ML-r²SCAN gives the (113) surface of CeRhZn2 [Cmcm] a γ_surf of 1.22 J/m^2.
ML-r²SCAN gives the (110) face of MgSr2N2 [I4/mmm, tetragonal] a γ_surf of 0.57 J/m^2.